Estimated by a model fitted to DFT

[estimated HSE06 hybrid DFT] monoclinic HfO2 (#14), nitrogen–nitrogen complex (N(O)–N(O)): binding energy (positive if they attract) (Fermi level at the conduction band's bottom) = -0.29 eV
[ML-estimated HSE06 hybrid DFT] alpha-Al2O3 (#167), silicon–manganese complex (Si(Al)–Mn(i)): binding energy (positive if they attract) (between neutral defects) = 2.04 eV
[estimated HSE06 hybrid DFT] gallium nitride (GaN), oxygen–cobalt complex (O(N)–Co(i)): binding energy (positive if they attract) (O_N(+1) + Co_i(+2) → O_N–Co_i(+3)) = -1.26 eV
[ML-estimated HSE06 hybrid DFT] α-quartz SiO2, nitrogen–vacancy complex (N(O)–v(Si)): binding energy (positive if they attract) (between neutral defects) = 3.3 eV
[surrogate HSE06 hybrid DFT] Si2N2O (#36), carbon–chromium complex (C(O)–Cr(i)): binding energy (positive if they attract) (C_O(0) + Cr_i(+2) → C_O–Cr_i(+2)) = 1.43 eV
[estimated HSE06 hybrid DFT] monoclinic ZrO2, indium–silicon complex (In(Zr)–Si(Zr)) (remark: shallow levels aren't counted): transition level above valence band (0/-1) = 0.98 eV
[ML-HSE06 hybrid DFT] 4H-SiC, niobium–carbon complex (Nb(Si)–C(i)): binding energy (positive if they attract) (between neutral defects) = 1.85 eV
[surrogate HSE06 hybrid DFT] rutile GeO2, aluminum–silicon complex (Al(Ge)–Si(Ge)): binding energy (positive if they attract) (Al_Ge(-1) + Si_Ge(0) → Al_Ge–Si_Ge(-1)) = 0 eV
[ML-estimated HSE06 hybrid DFT] Si, cobalt–cobalt complex (Co(i)–Co(i)): binding energy (positive if they attract) (Co_i(0) + Co_i(0) → Co_i–Co_i(0)) = 0.52 eV
[estimated HSE06 hybrid DFT] wurtzite ZnO (P63mc), Na on Zn's site next to interstitial Co: binding energy (positive if they attract) (Na_Zn(-1) + Co_i(+1) → Na_Zn–Co_i(0)) = 0.77 eV
[ML-HSE06 hybrid DFT] 2H-MoS2 (P63/mmc), Al on Mo's site next to Ba on Mo's site: binding energy (positive if they attract) (Al_Mo(-1) + Ba_Mo(0) → Al_Mo–Ba_Mo(-1)) = 1.38 eV
[surrogate r2SCAN meta-GGA] zinc-blende BAs, migration of the K(B)–v(B) pair, charge state -3: migration barrier = 3.77 eV
[ML-predicted r2SCAN meta-GGA] ordered zinc-blende In0.5Ga0.5As, interstitial tungsten diffusion, charge state +1: migration barrier = 0.78 eV
[surrogate HSE06 hybrid DFT] ordered Hf0.5Zr0.5O2 (#7), sodium–fluorine complex (Na(Hf)–F(i)), chemically ordered alloy: binding energy (positive if they attract) (Na_Hf(0) + F_i(0) → Na_Hf–F_i(0)) = 1.7 eV
[estimated HSE06 hybrid DFT] magnesium oxide (MgO), interstitial sulfur diffusion, charge state -2: migration barrier = 1.85 eV
[estimated HSE06 hybrid DFT] C (Fd-3m), Ga on C's site next to Se on C's site: binding energy (positive if they attract) (between neutral defects) = 3.63 eV
[ML-predicted HSE06 hybrid DFT] hafnon (HfSiO4), gallium–germanium complex (Ga(Hf)–Ge(Hf)): binding energy (positive if they attract) (Ga_Hf(0) + Ge_Hf(+1) → Ga_Hf–Ge_Hf(+1)) = 0.28 eV